Compound & Method & Interface energy [J/m²] \\
\hline
PdSi on AlGaN2(10-10) & ML-r2SCAN meta-GGA & 1.3 \\
VB$_2$/ZnS (001) & ML-r2SCAN meta-GGA & 1.4 \\
Gd$_5$Si$_3$/GaN (0001) & ML-r2SCAN meta-GGA & 0.2 \\
TaV$_2$/Si (110), with interfacial O & ML-r2SCAN meta-GGA & -1.0 \\
Y/GaAs (100) & ML-r2SCAN meta-GGA & -3.8 \\
ScIn$_3$/β-Ga$_2$O$_3$ (001) & ML-r2SCAN meta-GGA & -1.9 \\
Sc/Ga$_2$AsSb (001) & ML-r2SCAN meta-GGA & -2.9 \\
ScIr2 on InP(001) & ML-r2SCAN meta-GGA & 0.1 \\
YRh$_5$/c-BN (001) & ML-r2SCAN meta-GGA & 3.0 \\
PtBi on c-BN(001) & ML-r2SCAN meta-GGA & 4.9 \\
IrGa/β-Ga$_2$O$_3$ (001) & ML-r2SCAN meta-GGA & 1.0 \\
LaSi$_2$/ZnTe (110) & ML-r2SCAN meta-GGA & -0.4 \\
ErAs/AlGaSb$_2$ (001) & ML-r2SCAN meta-GGA & 0.8 \\
ZrC/InGaP$_2$ (110) & ML-r2SCAN meta-GGA & 0.2 \\
Rb on InGaAs2(001) & ML-r2SCAN meta-GGA & -0.4 \\
Er5Si3 on Ge(111) & ML-r2SCAN meta-GGA & -0.3 \\
Ni2In3 on InGaP2(110) & ML-r2SCAN meta-GGA & 0.8 \\
NbB/ZnTe (110) & ML-r2SCAN meta-GGA & 1.7 \\
TiGa$_3$/AlGaN$_2$ (10-10) & ML-r2SCAN meta-GGA & 1.3 \\
C$_{49}$-TiSi$_2$/Ga$_2$AsSb (110) & ML-r2SCAN meta-GGA & 1.0 \\
RhGe/β-Ga$_2$O$_3$ (-201) & ML-r2SCAN meta-GGA & 1.6 \\
TaIr$_3$/InAlAs$_2$ (110) & ML-r2SCAN meta-GGA & 1.3 \\
LaPb$_3$/diamond (100) & ML-r2SCAN meta-GGA & 4.0 \\
SrSi/In$_2$AsP (001) & ML-r2SCAN meta-GGA & -0.7 \\